Estimated by a model fitted to DFT

wurtzite GaN (P63mc), interstitial N next to interstitial Ni; estimated HSE06; binding energy with pair and constituents neutral: 0.95 eV
zinc-blende ZnSe (F-43m), F atom occupying a Se site beside a C atom occupying a Se site; estimated HSE06; complex binding energy, C_Se(-2) + F_Se(+1) → C_Se–F_Se(-1): 0.94 eV
4H-SiC, Ga_Si-La_Si pair; estimated HSE06; binding energy (attraction positive) for Ga_Si(-1) + La_Si(-1) → Ga_Si–La_Si(-2): -0.45 eV
hafnon, HfSiO4, substitutional aluminum on the silicon sublattice next to an extra, interstitial fluorine atom; surrogate HSE06; binding energy at E_F = mid-gap: -0.19 eV